Estimates, from a fitted model

Table. ML-estimated photoelectric work function [eV].
AlSb0.95Ge0.05: 4.9
BaMnFeCo2: 2.8
Sm2Zn2O5: 4.5
Ba2ScYO5: 3.2
Rb2Sb4O7: 4.2